According to ML-r2SCAN+rVV10, BaMg$_{2}$Br$_{6}$ (space group P-31m, trigonal) has a conduction-band effective mass of 0.34 m0. At the ML-r2SCANh level, La5Cu3Ti3SiO12 (space group P-1) shows an electronic dielectric constant of 6.85. At the ML-RPBE level, NiScO$_{3}$(131) surface (space group Cmmm, orthorhombic) shows a DFT (RPBE) adsorption energy for H* of -1.72 eV. At the ML-DFT (r2SCAN) level, Be$_{2}$CuBS$_{4}$(112) surface (space group P-42m, tetragonal) shows a surface formation energy of 0.57 J m-2. At the ML model of the study of adsorption in HSE06+D4 (starting from r2SCAN's structures) level, TiCa$_{3}$N$_{4}$(111) surface (space group Pm-3m, cubic) shows an energy change on sulfur adsorption using the HSE06 hybrid functional with Grimme's D4 dispersion of -2.14 eV. According to ML-PBEsol+U, Zr$_{5}$Ba$_{5}$O$_{13}$ (space group P-1, triclinic) has an ε(0) of 35.4. At the ML model of a dielectric-dependent hybrid with spin–orbit coupling level, SrHfO$_{3}$/SrSnO$_{3}$ on a (001) GdScO$_{3}$ substrate (remark: this method failed a lab check) shows a conduction band offset (SrSnO$_{3}$ relative to SrHfO$_{3}$) of -2.13 eV. According to ML-r2SCAN+rVV10, averaged at 300 K, Cd2GeO4 (space group Fd-3m) has a mean hole effective mass m$_{h}$* of 2.18 m0. According to ML-DFT (r2SCAN), SnPd$_{6}$Sr (space group P4/mmm, tetragonal) has an intraband plasma frequency of 3.46 eV. According to ML-DFT (r2SCAN), Ga$_{4}$Co$_{4}$Y$_{3}$ (space group I-43m, cubic) has a G of 43.2 GPa. According to ML-DFT (r2SCAN), ordered Ba$_{3}$Si$_{0.75}$Sn$_{0.25}$S$_{5}$ (space group C2/m, monoclinic) has a formation enthalpy of -1.98 eV atom⁻¹. At the ML-r2SCAN+rVV10 level, C26H22Br2N2O2 (space group P-1) shows a predicted bandgap of 2.52 eV. According to ML-r2SCAN+rVV10, Sn$_{2}$Rb$_{2}$S (space group P2$_{1}$, monoclinic) has an incompressibility of 16.3 GPa. According to ML-hybrid DFT (HSE06), a substitutional Sb impurity at the Ti site in TiAl$_{4}$O$_{8}$ (space group C2/m, monoclinic) (remark: further charges may be stable) has a transition level ε(0/+1) measured from the VBM of 3.40 eV. According to ML-r2SCAN+rVV10, the Ba(110)–ThH2-type Pt$_{2}$Si(112) interface (remark: this method failed a lab check) has a work of separation of 2.48 J m-2. According to ML-r2SCAN+rVV10, TiSe$_{2}$/1L SnO has an ideal work of separation (unrelaxed) of 0.24 J m-2. At the ML-r2SCAN+rVV10 level, Ge$_{12}$H$_{17}$VSe$_{3}$S (space group Cmc2$_{1}$, orthorhombic) shows a hole eff. mass of 3.3 m0. According to ML-DFT (r2SCAN), Cr$_{3}$Zn$_{2}$Nb$_{6}$Ti$_{4}$ (space group I4/mmm, tetragonal) has a predicted bandgap of 0.00 eV. At the ML-r2SCAN+U level, GaCoSnO4 (space group P-1) shows a conduction-band effective mass of 0.50 m0. According to ML-r2SCAN+rVV10 on a learned potential's paths, Ag migration by the vacancy mechanism in AgGaS2 (space group I-42d) (charge: 1, path: the easiest) has a diffusion barrier of 0.51 eV. According to ML-DFT (r2SCAN), a neutral vacancy on the O sublattice in SnTi$_{3}$O$_{8}$ (space group P2/m, monoclinic) (μ_O at the O-rich limit) has a ΔE$_{f}$ of 4.06 eV. At the ML-DFT (r2SCAN) level, OsCo$_{2}$Sb(331) surface (space group Fm-3m, cubic) shows a vacuum work function of 4.66 eV. At the ML-r2SCAN+U level, Fe$_{2}$CoF$_{6}$ (space group P4$_{2}$/mnm, tetragonal) (remark: without LO-TO splitting) shows a highest phonon wavenumber at q = 0 (without LO–TO splitting) of 516 cm^-1. At the ML model of a learned potential level, glassy Sb$_{0.14}$Se$_{0.43}$S$_{0.43}$ shows a mass per unit volume of 3.67 g cm⁻³.